Estimated by a model fitted to DFT

formula; symmetry; system; functional; remark; result
4H-SiC; P63mc; single Te atom replacing C adjacent to interstitial H; ML-HSE06; shallow levels aren't counted; +1/-1 ionization level above the VBM 2.97 eV
ferroelectric orthorhombic HfO2; -; nearest-neighbour configuration of Na substituting for Hf and substitutional W on the Hf site; ML-estimated HSE06; -; complex binding energy with E_F at the host's own trapped hole's level 0.04 eV